Neural-network predictions for known or invented materials

ML-r²SCAN+rVV10 run on Rb2Y2CeSe6 [C2/m] finished: valence-band separation Ev1 − Ev2 within the VBM spin channel = 0.003 eV
ML-r²SCAN+U run on Mn3TiAs2(PO4)6 [P-4m2] finished: valence-band separation Ev1 − Ev2 within the VBM spin channel = 0.046 eV
ML-r²SCAN+U run on Co2TiTa2O8 [C2/c] finished: valence-band separation Ev1 − Ev2 within the VBM spin channel = 0.009 eV
ML-r²SCAN+U run on CsCoPO4 [Pnma] finished: valence-band separation Ev1 − Ev2 within the VBM spin channel = 0.002 eV
ML-r²SCAN+rVV10 run on K3Re2NI10 [I4/mmm] finished: valence-band separation Ev1 − Ev2 within the VBM spin channel = 0.011 eV
ML-r²SCAN+rVV10 run on C32H32CuS2O10 [P-1] finished: valence-band separation Ev1 − Ev2 within the VBM spin channel = 0.464 eV
ML-r²SCAN run on NaRu(PO4)2 [R-3] finished: valence-band separation Ev1 − Ev2 within the VBM spin channel = 0.102 eV
ML-r²SCAN+U run on TiMn2O4 [P1] finished: valence-band separation Ev1 − Ev2 within the VBM spin channel = 0.038 eV
ML-r²SCAN+rVV10 run on K2Cu2USe4 [C2/m] finished: valence-band separation Ev1 − Ev2 within the VBM spin channel = 0.261 eV
ML-r²SCAN+U run on Rb5FeNi6F20 [P4/mmm] finished: valence-band separation Ev1 − Ev2 within the VBM spin channel = 0.017 eV
ML-r²SCAN run on Li7AlIrPtO9 [C2] finished: valence-band separation Ev1 − Ev2 within the VBM spin channel = 0.122 eV
ML-r²SCAN+rVV10 run on C7H8CuN4Cl2 [P-1] finished: valence-band separation Ev1 − Ev2 within the VBM spin channel = 0.044 eV
ML-r²SCAN run on DyNpO4 [Cmmm] finished: valence-band separation Ev1 − Ev2 within the VBM spin channel = 0.350 eV
ML-r²SCAN+U run on CuAl8W7O32 [C2] finished: valence-band separation Ev1 − Ev2 within the VBM spin channel = 0.418 eV
ML-r²SCAN+U run on KCeO2Br [P-4m2] finished: valence-band separation Ev1 − Ev2 within the VBM spin channel = 0.029 eV
ML-r²SCAN+U run on CuV6N15 [P-1] finished: valence-band separation Ev1 − Ev2 within the VBM spin channel = 0.138 eV
ML-r²SCAN+U+rVV10 run on NaMgMnCl6 [C2] finished: valence-band separation Ev1 − Ev2 within the VBM spin channel = 0.394 eV
ML-r²SCAN+U run on BaCoO2 [I-42d] finished: valence-band separation Ev1 − Ev2 within the VBM spin channel = 0.037 eV
ML-r²SCAN+U run on Y3Fe3SbI4N6O22 [Pmm2] finished: valence-band separation Ev1 − Ev2 within the VBM spin channel = 0.046 eV
ML-r²SCAN run on LiCeVF6 [P42nm] finished: valence-band separation Ev1 − Ev2 within the VBM spin channel = 0.000 eV
ML-r²SCAN run on NaTl3Cu4Se2O12 [C2/m] finished: valence-band separation Ev1 − Ev2 within the VBM spin channel = 0.012 eV
ML-r²SCAN run on La6Lu4U5S12O18 [P-1] finished: valence-band separation Ev1 − Ev2 within the VBM spin channel = 0.076 eV
ML-r²SCAN run on Ba2CuMgLu2F14 [P-1] finished: valence-band separation Ev1 − Ev2 within the VBM spin channel = 0.199 eV
ML-r²SCAN+U run on Mn6Be2CoBO14 [C2] finished: valence-band separation Ev1 − Ev2 within the VBM spin channel = 0.066 eV